According to ML-r2SCAN+rVV10 with HSE06 band edges, a TiAl(101)/Y2Si2O7(110) stack has an electron barrier of 1.82 eV.
According to ML-HSE06, the (1-10) surface of LaVO4·H2O (space group P-1) (from the bulk band edges) has an ionization potential of 7.97 eV.
According to ML-r2SCAN+rVV10, amorphous Al–Ca–Lu–O–N (36.8 at.% Al, 2.9 at.% Ca, 1.7 at.% Lu, 54.5 at.% O and 4.1 at.% N) (remark: a learned potential made the glass) has a formation energy of -3.12 eV/atom.
According to ML-HSE06, tetragonal Ba2AgSbO6 (space group I4/m) has an electronic permittivity of 5.82.